At the ML-r2SCAN+rVV10 level, In2AgCl5 (space group P-1) shows an electron effective mass m* of 0.78 m_0. According to ML-r2SCAN+rVV10, tetragonal Cs2K2Mg7AsP5 (space group P4mm, #99) has an electron effective mass m* of 0.36 m_0. At the ML-r2SCAN+rVV10 level, monoclinic C11H15Cl2NO2 (space group P21, #4) shows an electron effective mass m* of 7.1 m_0. At the ML-r2SCAN+rVV10 level, monoclinic Ba3Bi2Se7 (space group C2/m, #12) shows an electron effective mass m* of 0.54 m_0. At the ML-r2SCAN+rVV10 level, tetragonal K4GaBr5 (space group I4, #79) shows an electron effective mass m* of 0.82 m_0. According to ML-DFT (r2SCAN), tetragonal BeZnSi2As4 (space group I-4, #82) has an electron effective mass m* of 0.37 m_0. According to ML-r2SCAN+rVV10, monoclinic Tl2HgICl6 (space group C2/m, #12) has an electron effective mass m* of 3.9 m_0. At the ML-r2SCAN+rVV10 level, triclinic CsYGe2Cl8 (space group P-1, #2) shows an electron effective mass m* of 1.26 m_0. At the ML-DFT (r2SCAN) level, trigonal Rb3DyNb2O8 (space group P-3m1, #164) shows an electron effective mass m* of 0.88 m_0. According to ML-r2SCAN+U, Cs4YCoMoF12 (space group P1) has an electron effective mass m* of 33 m_0. According to ML-r2SCAN+U, Cs2InV3F12 (space group P-1) has an electron effective mass m* of 17.7 m_0. At the ML-r2SCAN+rVV10 level, KGeSbTe3 (space group P21/m) shows an electron effective mass m* of 0.261 m_0.